Estimates, from a fitted model

compound | ML-estimated total thermal conductivity [W/(m K)]
HoCdGa: 2.5
ordered Sr2Sn0.75Ge0.25: 0.65
Zr1.12Ir0.588Sb0.9Rh0.392: 6.6
Co1.9Cu0.1O3: 11
Zn2Si: 9
KSrF3 (Pm-3m, no. 221): 3.0
In0.1NiSc2Zn0.9 (P4/mmm, no. 123): 23
Ce2Ho2O7 (Fd-3m, no. 227): 5.1
La4Ni4As: 4.0
Ga0.5B0.5Se: 12
CaSr2Bi0.6Zn1.4: 4.9
Mg0.7816Be0.1954Al0.043Si0.98O3: 5.2
Tb2Er2Lu2Si6O21 (C2/m, no. 12): 4.0
TbOSbSe2: 1.5
Lu3Fe5O12: 5.8
EuS0.7O0.3 (Fm-3m, no. 225): 2.2
HfS0.69O1.31: 6.0
TiPbS3: 0.8
RuLi2: 33
K0.9Na0.1FeS2O8: 3.3
Ca2.88Fe0.09Cu0.015Mn0.015Al2Si3O12: 6.7
rubidium metatitanate (C2/c, no. 15): 1.5
In0.99NY0.01: 59
Ba2.85Sr0.15ZnN2O: 1.1